Surrogate-model predictions for known or invented materials (not first-principles results).

With ML-HSE, we obtain for Li6Ti3Te2MoO18 (space group Pna21) a static dielectric constant of 28.
With ML-HSE, we obtain for a (001)-oriented inverse spinel MgAl2O4 surface (space group P4_122) (from the bulk band edges) a VBM depth below vacuum of 7.9 eV.
Calculations on monoclinic Pu2V3Si4 (space group P2_1/c) with ML-r²SCAN yield a bulk modulus of 122 GPa.
Calculations on monolayer Bi2Se3 on ZrSiS with ML-r²SCAN+rVV10 yield an unrelaxed work of separation W_sep of 0.3 J m⁻².
Calculations on C16H20FNO2 (space group P1) with ML-r²SCAN+rVV10 yield a m_e* of 7 m₀.
With an ML model of a learned potential, we obtain for amorphous Sr60Si40 oxide a mass density of 3.8 g/cm³.
Calculations on triclinic ZnBi3Al (space group P-1) with ML-r²SCAN yield a bulk modulus of 32 GPa.
Calculations on the interface of MgZnO (Mg fraction 0.125) with In0.25Al0.4375Ga0.3125N on ZnO(10−10) with ML-HSE06+SOC (remark: this method failed a lab check) yield a band offset VBM(Mg0.125Zn0.875O) − VBM(In0.25Al0.4375Ga0.3125N) of 0.0 eV.
With ML-r²SCAN with HSE06 band edges, we obtain for P replacing Si in wurtz-stannite Ag2CdSiS4 (remark: further charges may be stable) a transition level ε(0/-1) measured from the VBM of 1.9 eV.
With ML-r²SCAN+U, we obtain for monoclinic BaCrSi2O6 (space group C2/c) a predicted band gap E_g of 2.2 eV.
With ML-r²SCAN with HSE06 band edges, we obtain for a Cu vacancy in triclinic C10H18CuN6S2 (space group P-1) (remark: further charges may be stable) a transition level ε(0/-1) measured from the VBM of 1.8 eV.
Calculations on rhombohedral Sc6CuPd2 (space group R3) with ML-r²SCAN yield an ω_p of 1.6 eV.